Surrogate-model predictions for known or invented materials (not first-principles results)

## amorphous Si73B12Ca11Zr4 oxynitride with 77% N
ML-r²SCAN with HSE06's shift results
remark: a learned potential made the glass; this method failed a lab check
estimated Tauc-plot optical bandgap: 3.9 eV

## a-Te0.57Y0.43
ML-r²SCAN with HSE06's shift results
remark: a learned potential made the glass; this method failed a lab check
estimated Tauc-plot optical bandgap: 1.9 eV

## a-Se0.57In0.36Sb0.07
ML-r²SCAN with HSE06's shift results
remark: a learned potential made the glass; this method failed a lab check
estimated Tauc-plot optical bandgap: 1.2 eV

## a-Al0.44Si0.27Y0.17Zn0.12O1.58
ML-r²SCAN with HSE06's shift results
remark: a learned potential made the glass; this method failed a lab check
estimated Tauc-plot optical bandgap: 5.5 eV

## amorphous Ge36Te22Se42
ML-r²SCAN with HSE06's shift results
remark: a learned potential made the glass; this method failed a lab check
estimated Tauc-plot optical bandgap: 0.9 eV

## amorphous Si90Al10 oxynitride with 56% N
ML-r²SCAN with HSE06's shift results
remark: a learned potential made the glass; this method failed a lab check
estimated Tauc-plot optical bandgap: 5.1 eV

## a-La0.37Te0.32Ta0.31
ML-r²SCAN with HSE06's shift results
remark: a learned potential made the glass; this method failed a lab check
estimated Tauc-plot optical bandgap: 2.3 eV

## amorphous Ti73Y12Zr10Al5 oxide
ML-r²SCAN with HSE06's shift results
remark: a learned potential made the glass; this method failed a lab check
estimated Tauc-plot optical bandgap: 4.1 eV

## a-In0.54Te0.46
ML-r²SCAN with HSE06's shift results
remark: a learned potential made the glass; this method failed a lab check
estimated Tauc-plot optical bandgap: 0.6 eV

## a-Ti0.65Al0.26Mg0.09O1.78
ML-r²SCAN with HSE06's shift results
remark: a learned potential made the glass; this method failed a lab check
estimated Tauc-plot optical bandgap: 4.1 eV

## amorphous C oxynitride with 51% N
ML-r²SCAN with HSE06's shift results
remark: a learned potential made the glass; this method failed a lab check
estimated Tauc-plot optical bandgap: 3.6 eV

## a-Se0.53Ge0.24Y0.23
ML-r²SCAN with HSE06's shift results
remark: a learned potential made the glass; this method failed a lab check
estimated Tauc-plot optical bandgap: 1.8 eV

## a-Ta0.88W0.12O2.56
ML-r²SCAN with HSE06's shift results
remark: a learned potential made the glass; this method failed a lab check
estimated Tauc-plot optical bandgap: 4.4 eV

## amorphous La38Ni23Si23B16 oxide
ML-r²SCAN with HSE06's shift results
remark: a learned potential made the glass; this method failed a lab check
estimated Tauc-plot optical bandgap: 5.1 eV

## amorphous As34Ge13Se53
ML-r²SCAN with HSE06's shift results
remark: a learned potential made the glass; this method failed a lab check
estimated Tauc-plot optical bandgap: 1.5 eV

## a-Te0.57S0.33Al0.1
ML-r²SCAN with HSE06's shift results
remark: a learned potential made the glass; this method failed a lab check
estimated Tauc-plot optical bandgap: 0.6 eV

## amorphous Hf57Zr25Au18 oxide
ML-r²SCAN with HSE06's shift results
remark: a learned potential made the glass; this method failed a lab check
estimated Tauc-plot optical bandgap: 4.2 eV

## a-Sb0.48Te0.29N0.18S0.05
ML-r²SCAN with HSE06's shift results
remark: a learned potential made the glass; this method failed a lab check
estimated Tauc-plot optical bandgap: 0.7 eV

## amorphous silicon aluminum zirconium boron oxynitride (Si0.47Al0.37Zr0.09B0.07O1.384N0.264)
ML-r²SCAN with HSE06's shift results
remark: a learned potential made the glass; this method failed a lab check
estimated Tauc-plot optical bandgap: 4.9 eV

## amorphous Ge19Te29Se48S4
ML-r²SCAN with HSE06's shift results
remark: a learned potential made the glass; this method failed a lab check
estimated Tauc-plot optical bandgap: 1.2 eV

## a-Ta0.9Zn0.1O2.35
ML-r²SCAN with HSE06's shift results
remark: a learned potential made the glass; this method failed a lab check
estimated Tauc-plot optical bandgap: 4.7 eV

## a-Al0.74Hf0.21Zr0.05O1.63
ML-r²SCAN with HSE06's shift results
remark: a learned potential made the glass; this method failed a lab check
estimated Tauc-plot optical bandgap: 5.8 eV

## amorphous Al54La29Nb17 oxide
ML-r²SCAN with HSE06's shift results
remark: a learned potential made the glass; this method failed a lab check
estimated Tauc-plot optical bandgap: 4.7 eV

## amorphous aluminum hafnium oxynitride (Al0.75Hf0.25O1.483N0.095)
ML-r²SCAN with HSE06's shift results
remark: a learned potential made the glass; this method failed a lab check
estimated Tauc-plot optical bandgap: 5.3 eV

## a-Ge0.57Te0.32As0.11
ML-r²SCAN with HSE06's shift results
remark: a learned potential made the glass; this method failed a lab check
estimated Tauc-plot optical bandgap: 0.3 eV

## amorphous silicon calcium yttrium oxynitride (Si0.5Ca0.28Y0.22O0.691N0.613)
ML-r²SCAN with HSE06's shift results
remark: a learned potential made the glass; this method failed a lab check
estimated Tauc-plot optical bandgap: 4.4 eV

## amorphous Ge4Sn81W15
ML-r²SCAN with HSE06's shift results
remark: a learned potential made the glass; this method failed a lab check
estimated Tauc-plot optical bandgap: 0.9 eV

## amorphous Ge76As7Te14S3
ML-r²SCAN with HSE06's shift results
remark: a learned potential made the glass; this method failed a lab check
estimated Tauc-plot optical bandgap: 0.3 eV

## amorphous Al35N33Zn19P13 oxide
ML-r²SCAN with HSE06's shift results
remark: a learned potential made the glass; this method failed a lab check
estimated Tauc-plot optical bandgap: 4.7 eV

## a-Al0.79Zr0.18Hf0.03O1.6
ML-r²SCAN with HSE06's shift results
remark: a learned potential made the glass; this method failed a lab check
estimated Tauc-plot optical bandgap: 5.6 eV

## amorphous Fe45Al32Hf23 oxide
ML-r²SCAN with HSE06's shift results
remark: a learned potential made the glass; this method failed a lab check
estimated Tauc-plot optical bandgap: 4.2 eV

## a-Hf0.54Mg0.35La0.11O1.59
ML-r²SCAN with HSE06's shift results
remark: a learned potential made the glass; this method failed a lab check
estimated Tauc-plot optical bandgap: 5.6 eV